Learned estimates of DFT results for real and hypothetical materials (not simulated directly)

We ran ML-r2SCAN+rVV10 on amorphous antimony-selenium-sulfur (7 at.% Sb, 76 at.% Se and 17 at.% S) (remark: a learned potential made the glass) and found that its formation energy is 0.07 eV atom⁻¹.
When a-Y-Ta-O (cation ratio Y:Ta = 54:46) is calculated with ML-r2SCAN+rVV10 (remark: a learned potential made the glass), the formation energy is -3.51 eV atom⁻¹.
When amorphous Mg-doped HfO2 (23 cation % Mg) is calculated with ML-r2SCAN+rVV10 (remark: a learned potential made the glass), the formation energy is -3.61 eV atom⁻¹.
We ran ML-DFT (r2SCAN) on amorphous Fe35B27Co24W14 (remark: a learned potential made the glass) and found that its formation energy is 0.05 eV atom⁻¹.